ML estimates:

Formula, Symmetry, Case, Method, Remark, Result
orthorhombic Sr3As4(110)/hexagonal SrAs(10-10), -, -, ML-r2SCAN+rVV10, this method failed a lab check, work of separation W_sep 1.1 J m-2
junction between indium arsenide and In0.875Ga0.125As0.8125Sb0.1875 (substrate: InP(001)), -, -, ML-HSE06+SOC, this method failed a lab check, electron barrier from InAs into In0.875Ga0.125As0.8125Sb0.1875 0.1 eV
tetragonal NaCrF6(110) slab, "P42/mcm, tetragonal", -, ML-r2SCAN+U+rVV10, -, surface formation energy 0.2 J m-2
amorphous TiO2-doped Nb2O5 (9.5 mol% TiO2), -, -, ML-r2SCAN+rVV10, a learned potential made the glass, E_form -2.9 eV atom⁻¹
crystalline TaZr/a-HfSiO4 interface, -, -, ML-r2SCAN, a learned potential made the glass, unrelaxed W_sep 2.8 J m-2
Cu3Hf/a-SiO2 interface, -, -, ML-r2SCAN, a learned potential made the glass, unrelaxed W_sep 1.0 J m-2
monoclinic KBe2ScF8, "C2/m, monoclinic", -, ML-r2SCAN and HSE06, -, static relative permittivity 5.5
β-Al1.25In0.25Ga0.5O3/β-Al0.5Ga1.5O3 on β-Al0.5In0.25Ga1.25O3(010), -, -, an ML model of a dielectric-dependent hybrid+SOC, this method failed a lab check, hole barrier from β-Al1.25In0.25Ga0.5O3 into β-Al0.5Ga1.5O3 -0.2 eV
V2PbO6, P-1, -, ML-r2SCAN+U, -, electron effective mass 5 m0
triclinic ZnTi2Zr3Ta2O16(010) slab, "P1, triclinic", -, ML-r2SCAN, -, surface formation energy 1.2 J m-2
tetragonal K2CuF5, "P4/mmm, tetragonal", -, ML-r2SCAN, -, ΔH_f -2.4 eV atom⁻¹
monoclinic Gd3Y8Zn10As6Pd13, "C2/m, monoclinic", -, ML-r2SCAN, -, resistivity ρ at 300 K 58 μΩ-cm
cubic Cs2LiYbBr6, "Fm-3m, cubic", -, ML-HSE06, -, predicted E_g 2.5 eV
"a-SiO2-Ta2O5-BaO (19.8 mol% Ta2O5 and 15.6 mol% BaO, balance SiO2)", -, -, ML-r2SCAN with HSE06's shift, a learned potential made the glass; this method failed a lab check, predicted Tauc bandgap E_g 5.2 eV
cubic NH4BPO4F, "P213, cubic", -, ML-r2SCAN, -, electron effective mass 0.6 m0
tetragonal InRhVO6, "P42nm, tetragonal", "indium vacancy (v_In) diffusion, path: the easiest", ML-r2SCAN on a learned potential's paths, -, E_mig 1.6 eV
amorphous AlPrO3 on Ga2AsP, -, -, ML-r2SCAN with hybrid band edges, a learned potential made the glass; this method failed a lab check; 4f levels left out, electron barrier from Ga2AsP into AlPrO3 1.8 eV
Au in Cu at 650 K, -, -, ML-r2SCAN, -, GB segregation free energy -0.3 eV
Co82Ti13Cu5 amorphous alloy, -, -, ML-r2SCAN, a learned potential made the glass; the modulus is about 15% above a fully relaxed glass's, tensile modulus 151 GPa
monoclinic Mg2YScS4, "P2/m, monoclinic", -, ML-HSE06, -, predicted E_g 0.0 eV
tetragonal LaScAu4, "P4/mmm, tetragonal", -, ML-r2SCAN, -, ΔH_f -0.8 eV atom⁻¹
tetragonal Ti4MoFe3, "P4/mmm, tetragonal", -, ML-r2SCAN, -, predicted E_g 0.0 eV
β-In0.5Ga1.5O3/β-Al0.25In0.25Ga1.5O3 on β-In2O3(010), -, -, an ML model of a dielectric-dependent hybrid+SOC, this method failed a lab check, hole barrier from β-In0.5Ga1.5O3 into β-Al0.25In0.25Ga1.5O3 0.0 eV
monoclinic C8F4Cu3N7, "C2/c, monoclinic", -, ML-r2SCAN+rVV10, -, hole effective mass 7 m0